Approximate values: calculated results with some random noise added.

Turning to C on O's site next to C on O's site in monoclinic HfO2 (P21/c) (remark: a level of C_O–C_O may be missing), the approximate PBE0 transition level ε(2+/+) measured from the VBM amounts to about 3.94 eV.
In the approximate HSE06 with spin–orbit coupling description of InP/In0.25Ga0.75P0.5Sb0.5, coherently strained to (001)-oriented InP, the valence band offset (InP relative to In0.25Ga0.75P0.5Sb0.5) is about -0.70 eV.
The approximate HSE06 with spin–orbit coupling number for the E_seg (bulk → site) of silicon contacted by amorphous Ti0.33Si0.67 (sample 3) with P in place of Si at site 1 of plane 2 (4 neighboring Si atoms) is about -0.7 eV.
System: Ti on Al's site next to interstitial H in wurtzite AlN (P63mc); functional: approximate DFT (r2SCAN); transition level ε(0/-) measured from the VBM: about 3.6 eV.
Within approximate hybrid DFT (HSE06), the impurity transfer energy from bulk InP to bulk In0.5Ga0.5As for F_i at the In0.5Ga0.5As/InP(001) heterointerface (sheet concentration of 1.43×10¹⁴ atoms/cm²) comes to 0.05 eV.
If you need the transition level ε(2+/0) measured down from the CBM for the fluorine–fluorine complex (F_i–F_i) in 4H-carborundum (P63mc, No. 186) (remark: the host may rearrange around F_i–F_i(+2)), approximate hybrid DFT (HSE06) gives 2.07 eV.
According to approximate hybrid DFT (HSE06), the transition level ε(3+/2+) measured down from the CBM for the zirconium–vacancy complex (ZrAl–VN) in wurtzite aluminium nitride (P63mc, No. 186) equals 5.0 eV.
The approximate hybrid DFT (HSE06) functional places the pairing energy for neutral defects (> 0 is attractive) for the chlorine–hydrogen complex (Cl_O–H_i) in monoclinic gallium sesquioxide at 0.07 eV.
Approximate DFT (r2SCAN) predicts the impurity energy in bulk germanium relative to bulk silicon for Sb in place of Ge or Si at the interface of Ge on Si(111) (1.95×10¹⁴ per cm²) to be 0.3 eV.
As for AlAs1−xPx (x = 0.25)/AlAs1−xPx (x = 0.4375), coherently strained to (001)-oriented AlAs0.75P0.25, the conduction band offset (AlAs0.5625P0.4375 relative to AlAs0.75P0.25) with approximate HSE06 with spin–orbit coupling comes out at about -0.1 eV.
For substitutional B on Ge or Si sites at the Ge/Si(110) interface (sheet concentration of 1.59×10¹⁴ atoms/cm²), the impurity energy in bulk germanium relative to bulk silicon expected from approximate hybrid DFT (HSE06) is about -0.5 eV.
The value we adopt for the approximate hybrid DFT (HSE06) E_seg (relative to bulk Al0.25Ga0.75N) of the Al0.25Ga0.75N/GaN(0001) heterostructure with an interfacial N atom replaced by P (sheet concentration of 2.85×10¹⁴ atoms/cm²) is -0.27 eV.
